Surrogate-model predictions

Compound & Method & Remark & Work of separation [J/m²] \\
\hline
BeS (110) with a Hf₃Si₂ (100) overlayer & ML-predicted r2SCAN+rVV10 & this method failed a lab check: work of separation & 1.29 \\
MgS (100) with a Gd₂BiO₂ (101) overlayer & ML-predicted r2SCAN+rVV10 & this method failed a lab check: work of separation & 0.92 \\
TaO₂ (110) with a Li (110) overlayer & ML-predicted r2SCAN+rVV10 & - & 1.76 \\
NaRhO₂ (101̄4) with a bcc W (100) overlayer & ML-predicted r2SCAN+rVV10 & this method failed a lab check: work of separation & 4.43 \\